Rough figures, taken from calculations and perturbed at random

formula & symmetry & system & functional & remark & result \\
\hline
wurtzite GaN & - & Al on Ga's site next to Mn on Ga's site & approximate HSE06 & - & ε(+2/+1) referenced to the valence band edge 0.65 eV \\
monoclinic HfO2 & P21/c & nearest-neighbor pair of zirconium in place of one hafnium atom and sulfur on the oxygen site & approximate HSE06 & S_O–Zr_Hf(+6) has rearranged away from the named sites; S_O–Zr_Hf(+6) may not be converged; the host may rearrange around S_O(+6); S_O(+6) may not be converged & binding energy (positive if they attract) (S_O(+6) + Zr_Hf(0) → S_O–Zr_Hf(+6)) -0.25 eV \\
cubic Y2O3 & Ia-3 & Hf_Y substitutional defect as a nearest neighbour of N at a site normally held by O & approximate HSE06 & Hf_Y–N_O(+5) may not be converged & charge-conserving binding energy for Hf_Y(+1) + N_O(+4) → Hf_Y–N_O(+5) -0.87 eV \\
cubic CdTe & - & Ag_Cd substitution next to a vacant Cd site & approximate HSE06 & Ag_Cd–v_Cd can rearrange into a lower defect & binding energy of the pair in charge state 0 0.28 eV \\
rutile GeO2 & P42/mnm & complex of one F atom in place of a host O atom and a vacancy left by a missing O atom at nearest-neighbour separation & approximate HSE06 & at or just beyond a band edge in HSE06 & ε(0/-1) above the valence band maximum 3.91 eV \\
4H-silicon carbide & - & antisite carbon on the silicon sublattice adjacent to vanadium replacing silicon & approximate hybrid DFT (HSE06) & - & E$_b$ for neutral pair from neutral constituents (positive means attraction) -0.02 eV \\
HfZrO4 & Pc & Ga on Hf's site next to Ta on Hf's site, an ordered alloy & approximate HSE06 & - & -1/-2 level, VBM-referenced 5.33 eV \\
2H-MoS2 & P63/mmc & N on S's site next to interstitial H & approximate HSE06 & - & binding energy (positive if they attract) (Fermi level at the conduction band's bottom) 2.22 eV \\
diamond-cubic Ge & Fd-3m & O_i interstitial beside a N_Ge substitution & approximate HSE06 & - & binding energy, neutral complex from neutral partners 0.94 eV \\
c-Si & - & complex of phosphorus at a silicon site and a silicon vacancy & approximate HSE06 & - & transition level above valence band (0/-1) 1.12 eV \\
monoclinic Ga2O3 & - & nearest-neighbor pair of a Si_Ga substitution and N at an O site & approximate HSE06 & N_O–Si_Ga(+5) is lower with its parts further apart; N_O–Si_Ga(+5) has rearranged away from the named sites; the host may rearrange around N_O–Si_Ga(+5); N_O–Si_Ga(+5) may not be converged & energy of the +5/+2 transition above the valence band top -0.06 eV \\
diamond (C) & - & first-neighbour pair formed by substitutional Ge on the C site and Ge on the C sublattice & approximate HSE06 & - & +1/0 level relative to the VBM 0.25 eV \\